# Surrogate-model predictions (not first-principles results)

[ML-r2SCAN+rVV10] ordered Zr0.5Ti0.5S2 (P2/m): hole effective mass m_h* = 0.5 m_0
[ML-r²SCAN] La2W3O12 (C2/c): hole effective mass m_h* = 7 m_0